Estimates for ideal, clean interfaces

{"formula": "hexagonal ZrNi3(0001)/tetragonal Ir3Si(101) junction", "xc": "ML-r²SCAN+rVV10", "work of separation W_sep [J m-2]": 5.2}
{"formula": "Pn-3m Cu2O(110) on Pmna PdP2O6(010)", "xc": "ML-r²SCAN+rVV10", "work of separation W_sep [J m-2]": 1.1}
{"formula": "Ru(0001) on top of Sr-terminated SrZrO3(101)", "xc": "ML-r²SCAN+rVV10", "remark": "this method failed a lab check: a work of adhesion's change between two substrates", "work of separation W_sep [J m-2]": 1}
{"formula": "P63/mmc Ti2AlC(0001) on Pm-3m ScRh3(110)", "xc": "ML-r²SCAN+rVV10", "work of separation W_sep [J m-2]": 5.3}
{"formula": "orthorhombic Ag3AsS4(010)/rhombohedral Th3N4(0001) junction", "xc": "ML-r²SCAN+rVV10", "work of separation W_sep [J m-2]": 1}
{"formula": "C40 TaGe2(10-10)/rhombohedral AlF3(11-20) junction", "xc": "ML-r²SCAN+rVV10", "remark": "this method failed a lab check: work of separation", "work of separation W_sep [J m-2]": 0.9}
{"formula": "Pm-3m LaZn(100) on R-3m KLaTe2(11-20)", "xc": "ML-r²SCAN+rVV10", "remark": "this method failed a lab check: work of separation", "work of separation W_sep [J m-2]": 0.9}
{"formula": "cubic ZrMo2(100)/cubic ScSe(100) junction", "xc": "ML-r²SCAN+rVV10", "work of separation W_sep [J m-2]": 2.6}
{"formula": "rhombohedral Ba2BiSbO6(11-20)/rhombohedral GaF3(10-14) junction", "xc": "ML-r²SCAN+rVV10", "work of separation W_sep [J m-2]": 1.7}
{"formula": "tetragonal Cr5B3(101)/L10 NbIr(110) junction", "xc": "ML-r²SCAN+rVV10", "work of separation W_sep [J m-2]": 5.8}
{"formula": "anti-bixbyite Mg3P2(110)/c-BN(110) junction", "xc": "ML-r²SCAN+rVV10", "work of separation W_sep [J m-2]": 0.9}
{"formula": "I4/mcm Cr5B3(001) on I-42d CaGeN2(001)", "xc": "ML-r²SCAN+rVV10", "remark": "this method failed a lab check: work of separation", "work of separation W_sep [J m-2]": 3.9}
{"formula": "Mg(0001) on top of B-terminated NbB2(0001)", "xc": "ML-r²SCAN+rVV10", "remark": "this method has passed no lab check, and failed one on pairs that react", "work of separation W_sep [J m-2]": 3.1}
{"formula": "CaCu5-type ThIr5(11-21)/cubic FeCo(110) junction", "xc": "ML-r²SCAN+rVV10", "work of separation W_sep [J m-2]": 4.2}
{"formula": "tetragonal TiAl(101)/rhombohedral Ca2PI(0001) junction", "xc": "ML-r²SCAN+rVV10", "remark": "this method failed a lab check: work of separation", "work of separation W_sep [J m-2]": 0.4}
{"formula": "tetragonal TiAlN2(001) [rock salt (100)]/cubic YSb(100) junction", "xc": "ML-r²SCAN+rVV10", "work of separation W_sep [J m-2]": 1.1}